Estimated by a model fitted to DFT

| Crystal | Theory | Remark | Result |
|---|---|---|---|
| cubic cesium (100) grown on tetragonal barium calcium tungstate (001) | estimated r²SCAN+rVV10 | this method failed a lab check: work of separation | work of interfacial separation 0.7 J m-2 |
| cadmium (0001) in contact with Al-terminated Ti2AlC (0001) | estimated r²SCAN+rVV10 | this method has passed no lab check, and failed one on pairs that react | work of separation (WoS) 1.4 J m-2 |
| cubic silver (100) grown on tetragonal Ta5Ge3 (110) | estimated r²SCAN+rVV10 | - | work of interfacial separation 2.6 J m-2 |
| monoclinic niobium diarsenide (20-1) grown on rhombohedral thallium bismuth sulfide (0001) | estimated r²SCAN+rVV10 | this method failed a lab check: work of separation | work of interfacial separation 0.5 J m-2 |
| R3m NiS(10-11) on P42/mnm MoO2(100) | estimated r²SCAN+rVV10 | - | work of interfacial separation 1.5 J m-2 |
| tetragonal dizirconium silicide (101) grown on cubic potassium (100) | estimated r²SCAN+rVV10 | - | work of interfacial separation 0.8 J m-2 |
| Fm-3m ZrB12(111) on Fm-3m Xe(111) | estimated r²SCAN+rVV10 | this method failed a lab check: work of separation | work of interfacial separation 0.3 J m-2 |
| barium (110) in contact with bixbyite-structured indium oxide (110) | estimated r²SCAN+rVV10 | this method failed a lab check: a work of adhesion's change between two substrates | work of separation (WoS) 2.4 J m-2 |
| Zn(0001) on Si-ended La2SiO5(010) (X1 oxyorthosilicate structure) | estimated r²SCAN+rVV10 | this method failed a lab check: a work of adhesion's change between two substrates | work of separation (WoS) 0.5 J m-2 |
| hexagonal ruthenium (0001) grown on cubic TiW (100) [bcc (100)] | estimated r²SCAN+rVV10 | - | work of interfacial separation 5.1 J m-2 |
| Fm-3m Ac(100) on Pm-3m ScF3(110) | estimated r²SCAN+rVV10 | this method failed a lab check: work of separation | work of interfacial separation 0.8 J m-2 |
| tetragonal manganese dioxide (110) grown on tetragonal rubidium azide (101) | estimated r²SCAN+rVV10 | - | work of interfacial separation 0.9 J m-2 |
| cobalt aluminide (110) in contact with BaO-terminated barium zirconate (001) | estimated r²SCAN+rVV10 | this method failed a lab check: a work of adhesion's change between two substrates | work of separation (WoS) 0.8 J m-2 |
| tungsten (100) (Im-3m) grown on orthorhombic vanadium monoboride (010) | estimated r²SCAN+rVV10 | - | work of interfacial separation 6.1 J m-2 |
| lanthanum (001) in contact with aluminum fluoride (01−12) | estimated r²SCAN+rVV10 | this method failed a lab check: a work of adhesion's change between two substrates | work of separation (WoS) 1 J m-2 |
| hexagonal rhenium (0001) grown on tetragonal magnesium fluoride (100) | estimated r²SCAN+rVV10 | this method failed a lab check: work of separation | work of interfacial separation 0.5 J m-2 |
| magnesium (0001) in contact with V-terminated vanadium diboride (0001) | estimated r²SCAN+rVV10 | this method has passed no lab check, and failed one on pairs that react | work of separation (WoS) 2.9 J m-2 |
| hexagonal zirconium (10-10) grown on hexagonal titanium (0001) | estimated r²SCAN+rVV10 | - | work of interfacial separation 3.9 J m-2 |
| cubic strontium titanate (100) grown on rhombohedral nickel chloride (0001) | estimated r²SCAN+rVV10 | - | work of interfacial separation 0.4 J m-2 |
| monoclinic zirconium tritelluride (10-1) grown on cubic iron disulfide (100) | estimated r²SCAN+rVV10 | this method failed a lab check: work of separation | work of interfacial separation 0.9 J m-2 |
| cubic FeNi3 (100) grown on orthorhombic iron diphosphide (101) | estimated r²SCAN+rVV10 | this method failed a lab check: work of separation | work of interfacial separation 4.1 J m-2 |
| P42/mnm MoO2(100) on P42/mnm TaO2(100) | estimated r²SCAN+rVV10 | - | work of interfacial separation 1.5 J m-2 |
| copper (111) in contact with Ti-terminated Ti2AlN (0001) | estimated r²SCAN+rVV10 | this method has passed no lab check, and failed one on pairs that react | work of separation (WoS) 4.5 J m-2 |
| rhombohedral sodium bismuthate (0001) grown on orthorhombic bismuth tantalate (010) | estimated r²SCAN+rVV10 | - | work of interfacial separation 0.9 J m-2 |
| Fm-3m TbTe(100) on Fm-3m Co2MnGa(110) | estimated r²SCAN+rVV10 | - | work of interfacial separation 1.8 J m-2 |
| tetragonal molybdenum dioxide (101) grown on trigonal magnesium iodide (0001) | estimated r²SCAN+rVV10 | this method failed a lab check: work of separation | work of interfacial separation 0.3 J m-2 |
| cubic gold (100) grown on cubic strontium fluoride (111) | estimated r²SCAN+rVV10 | this method failed a lab check: work of separation | work of interfacial separation 0.5 J m-2 |
| Fddd Sc2Se3(001) on Fm-3m CeO2(110) | estimated r²SCAN+rVV10 | - | work of interfacial separation 1.1 J m-2 |
| cubic cesium lead fluoride (100) grown on tetragonal iron(II) fluoride (110) | estimated r²SCAN+rVV10 | - | work of interfacial separation 0.6 J m-2 |
| Pm-3m UO3(100) on F-43m CdS(100) | estimated r²SCAN+rVV10 | - | work of interfacial separation 1.1 J m-2 |
| tetragonal dinickel boride (110) grown on cubic polonium (100) | estimated r²SCAN+rVV10 | - | work of interfacial separation 2.3 J m-2 |
| indium (101) in contact with niobium monoboride (111) | estimated r²SCAN+rVV10 | this method has passed no lab check, and failed one on pairs that react | work of separation (WoS) 2.3 J m-2 |